All results below come from a machine-learned surrogate that estimates what the named method would give; none is a calculation or measurement. Some random noise has been added.

Property: relaxed separation energy per unit area; system: the Sn (100)/B-type pentoxide-structured Ta2O5 (100) junction incorporating 12.2 atoms of carbon per square nanometre (remark: not checked against measurements); ML-predicted DFT-r2SCAN value: about 0.3 J/m².
In the ML-predicted DFT-r2SCAN description of an overlayer of Al3Sc (111) on FeB-structured HfSi (210) with fluorine at a dose of 1.9e14 cm^-2 at the buried interface (remark: not checked against measurements), the relaxed work of separation (impurity left on the energetically preferred surface) is 1.8 J/m².
For a system consisting of the interface between Ir (001) and bismite-structured Bi2O3 (010) containing an amount of chlorine equivalent to 0.56 ML (remark: this method failed a lab check: a work of adhesion's change between two substrates), the ML-predicted r2SCAN+rVV10 relaxed work of separation is 0.5 J/m².
Within the ML-predicted DFT-HSE06 approximation, the complex binding energy for neutral defects (energy released on pairing) for a defect pair of substitutional F and substitutional Mg in germanium (Ge) takes the value 2.8 eV.
For the Re (0001)/MnP-structured PdSi (011) boundary decorated with 12.8 atoms of sulfur per square nanometre (remark: not checked against measurements), we find the ML-predicted DFT-r2SCAN relaxed work of separation (impurity left on the energetically preferred surface) to be 0.33 J/m².
If you need the interstitial trapping energy (energy before capture minus energy after, neutral charge states throughout) for oxygen at an interstitial site added to the Si4V cluster in Ge, ML-predicted DFT-HSE06 gives 3.0 eV.
Turning to an antimony-for-oxygen substitution paired with a strontium-for-titanium substitution in anatase titanium dioxide (I41/amd, No. 141), the ML-predicted DFT-HSE06 E_bind (neutral pair from neutral constituents, energy cost of separating the pair) amounts to 3.6 eV.
Within the ML-predicted DFT-HSE06 approximation, the Eb for neutral pair from neutral constituents (positive means attraction) for a vacancy of Ge next to interstitial F in zinc-blende SiGe (F-43m, an ordered alloy) takes the value 1.7 eV.
ML-predicted DFT-HSE06 predicts the interstitial trapping energy for nitrogen at an interstitial site trapped by a vacancy with two Te on neighbouring lattice sites in diamond cubic Si (Fd-3m) (remark: all defects neutral) to be about 2.7 eV.
